Read every value below as a machine-learned estimate of what the stated method would give, not as a calculation or measurement. Some random noise has been added.

The ML-estimated r2SCAN functional places the relaxed film-substrate work of separation for Co-terminated CoSi(111) coated with W(110), with a sheet density of 7.0e14 O atoms per cm² at the boundary (remark: not checked against measurements) at about 1.38 J m-2.
For the Ir(001)/Li2SiO3(100) stack with Zr at 0.35 monolayer coverage between the layers (remark: not checked against measurements), the ML-estimated r2SCAN relaxed work of adhesion is about 1.7 J m-2.
Note that the ML-estimated r²SCAN+rVV10 work of separation (relaxed separated slabs minus the joined interface, per unit area, with the impurity on its preferred side) for B-terminated HfB2(0001) coated with Cd(0001), with 1/3 ML of H at the boundary (remark: this method has passed no lab check, and failed one on pairs that react) is 1.5 J m-2.
ML-estimated r2SCAN predicts the segregation energy (final minus initial energy as the dopant leaves the semiconductor interior for the best interface site) for substitutional Al on the Si site at an interface site in the Pb (fcc)/Si(111) stack (remark: an idealized interface) to be about -0.74 eV.
For Ir(111) deposited over 1.3e15 H atoms per square centimetre on KCl(001) (remark: not checked against measurements), the relaxed work of separation (cost per unit area of detaching the film, with the impurity on the more favourable face) expected from ML-estimated r2SCAN is 0.05 J m-2.
We report the ML-estimated HSE06 trap binding energy (last interstitial only, all species neutral, positive if trapped) for the complex formed when interstitial Li joins the vacancy-centred P3V cluster in diamond-cubic Ge (Fd-3m) as 2.1 eV.
We report the ML-estimated HSE06 stepwise interstitial binding energy for an extra F atom between lattice sites bound to a cluster of three As substituted next to a vacancy in diamond cubic Si (Fd-3m) (remark: all defects neutral) as 3.0 eV.
Using ML-estimated HSE06, we find that the binding energy (positive if they attract) (between neutral defects) for interstitial Cu next to interstitial Fe in 2H-WSe2 (P63/mmc) is about 0.8 eV.
For a system consisting of Ag(111) bonded to rock salt-structured TaN(001) with B at 5.7 atoms per nm² in between (remark: this method has passed no lab check, and failed one on pairs that react), the ML-estimated r²SCAN+rVV10 relaxed work of separation is 2.3 J m-2.
Within ML-estimated HSE06, the binding energy (positive if they attract) (between neutral defects) for a gold–palladium defect pair (Au_{Al}–Pdᵢ) in zinc-blende aluminium arsenide (F-43m, #216) comes to 1.6 eV.
